Surrogate-model predictions for real and hypothetical materials (not calculations):

Compound; Symmetry; Method; max. longitudinal piezo coefficient d [pC/N]
Sc2Cr2InBSb2O15; P2; ML-r²SCAN+U and HSE06; 4.0
Y3MnInS7; P63; ML-r²SCAN and PBEsol+U; 11.6
zinc nickel vanadium oxide ZnNiV4O12; C2; ML-r²SCAN+U and HSE06; 2.0
Ga2CuIrSe2S; R3m; ML-DFT-r2SCAN; 1.7
ZnCd2Ag6Sn3Te6O6; C2; ML-r²SCAN+rVV10 and r²SCAN; 6.6
nickel cadmium oxide NiCd4O5; I-4; ML-DFT-r2SCAN; 17.3
CoGeTeO6; P312; ML-r²SCAN and HSE06; 0.3
magnesium scandium aluminum sulfide Mg2ScAlS5; Cmc2_1; ML-DFT-r2SCAN; 7.5